Surrogate-model predictions for real and hypothetical materials (not calculations).

Bi2BeO4 in #70
functional: ML-r2SCAN
formation enthalpy: -1.60 eV/atom

amorphous Sb0.47Se0.32Te0.21
functional: ML-r²SCAN with HSE06's shift
remark: a learned potential made the glass; this method failed a lab check
estimated Tauc gap: 0.78 eV

Rb24In8Se21S3 in #2
functional: ML-r²SCAN+rVV10
conduction-band effective mass: 0.34 m0

K4SeBr2 in #141, at a temperature of 300 K
functional: ML-r²SCAN+rVV10
κ_lat without phonon-isotope scattering: 0.95 W m⁻¹ K⁻¹

ScSb5O14 in #4
functional: ML-r2SCAN
remark: without LO-TO splitting
top zone-centre optical mode: 857 1/cm

amorphous W53Ni47
functional: ML-r2SCAN
remark: a learned potential made the glass
volumetric mass density: 15.59 g/cm3

NaLiPdF6 in #102
functional: ML-r2SCAN
formation enthalpy: -2.25 eV/atom

BCuOS in #129, (102) slab
functional: ML-r2SCAN
ionization potential (IP): 4.65 eV